# A fitted model's guesses

crystal	symmetry	functional	remark	estimated volume deformation potential of the minimum direct band gap [eV]
monoclinic NiZn₈Ta₄Hf₃O₂₄	P2₁/c	ML-r2SCAN+U	-	1.08
rhombohedral barium tantalum tungsten oxide Ba₂TaWO₆	R3̄m	ML-r2SCAN+U	-	2.81
AlSb3Te6	P21/m	ML-r2SCAN+rVV10	-	0.23
hexagonal Rb₃OBr	P6₃/mmc	ML-r2SCAN+rVV10	-	-1.51
rhombohedral SrTa₂O₁₁P₂	R3̄m	ML-DFT (r2SCAN)	-	-0.82
Mn4Cl5F7	P-4	ML-r2SCAN+U	-	0.07
BaCaMgSbAs	Cmc21	ML-r2SCAN+rVV10	-	1.98
K2La2SiGeSe8	P1	ML-r2SCAN+rVV10	-	1.59
trigonal thorium tin bromide ThSnBr₆	P3̄1c	ML-r2SCAN+rVV10	-	2.72
tetragonal Be₂LiBO₄	I4̄2m	ML-DFT (r2SCAN)	-	-4.75
CaCo3O6	Cmmm	ML-DFT (r2SCAN)	-	0.99
monoclinic ZnBaSiO₄	Cm	ML-DFT (r2SCAN)	-	-3.80
monoclinic Sc₃Na₆Sb₃Te₁₂Se₂	P2/m	ML-r2SCAN+rVV10	-	0.81
β-BaZrP₂O₈	-	ML-DFT (r2SCAN)	-	-0.96
monoclinic IrSn₂CoSr₆S₁₂	C2/c	ML-DFT (r2SCAN)	-	0.10
rhombohedral sodium yttrium telluride NaYTe₂	R3̄m	ML-r2SCAN+rVV10	-	1.35
monoclinic ordered Ba₀.₃₇₅Sr₂.₆₂₅BPO₃	P2₁	ML-DFT (r2SCAN)	-	-0.54
O4H4MgN6As4	C2/c	ML-r2SCAN+rVV10	-	2.18
rhombohedral AgP₃Se₆	R3	ML-DFT (r2SCAN)	-	1.08
triclinic calcium niobium neodymium oxide Ca₂NbNdO₆	P1̄	ML-r2SCAN+U	4f levels left out	-1.46
Gd2O2Se	P-3m1	ML-DFT (r2SCAN)	-	-2.78
orthorhombic MnAcTeO₆	Pbca	ML-r2SCAN+U	-	-0.14
tetragonal ordered InSb₀.₅P₀.₅	P4̄m2	ML-r2SCAN+rVV10	-	-4.55
Sc2GePbO7	Ibam	ML-DFT (r2SCAN)	-	-5.84
cubic lanthanum rhodium fluoride LaRhF₆	Fm3̄m	ML-DFT (r2SCAN)	-	-2.95
orthorhombic Fe₈B₅H₃O₂₀	Pnnm	ML-r2SCAN+U	-	1.51
K2Be4SiP6	P4/mbm	ML-DFT (r2SCAN)	-	0.15
monoclinic silver cobalt gallium selenide AgCo₂GaSe₄	C2/m	ML-DFT (r2SCAN)	-	1.68
Ca2Ag2TeSeF2	P4mm	ML-DFT (r2SCAN)	-	-3.40
monoclinic CoMgTe₃O₈	C2	ML-r2SCAN+U	-	2.54
triclinic K₂Ge₄O₉	P1̄	ML-DFT (r2SCAN)	-	-3.65